Estimates, from a fitted model

For each compound: ML-estimated fundamental band gap [eV]; ML-estimated Debye temperature θ_D [kelvin]; ML-estimated highest phonon frequency [cm^-1]; ML-estimated thermal conductivity [W/(m K)]
YbBSb₂MoO₁₁ 3.26 392 1224 2.89
CsGaBr₄ 4.68 115 269 0.491
ZnIn₅GeAs₆P 0.74 261 329 3.80
Al1.6Sb0.4Te0.3 1.02 277 371 15.8
Al₀.₀₃Sn₀.₉₇O₂ 3.91 552 798 62
Pb₂As₂Se₅ 1.00 176 223 0.63
Mg₀.₀₆Ba₀.₉₄TaNO₂ 1.91 436 718 3.62
NaZnP₀.₉₅N₀.₀₅ 1.64 333 391 2.63
Dy₀.₇Lu₀.₃VO₄ 3.63 411 899 6.5
KSrYGe₂O₇ 4.99 401 866 2.07
CsAlS₃ 3.17 180 580 0.86
TmH₃ 2.47 426 1528 7.2
MgP₂Co₃O₉ 3.99 526 1123 3.18
Sr₅Fe₂Sn₃S₁₄ 1.35 258 375 0.92
orthorhombic Nd₃AlS₆ (space group Pnnm, No. 58) 2.56 303 421 1.24
NaSi₂P₃ 1.98 387 549 8.2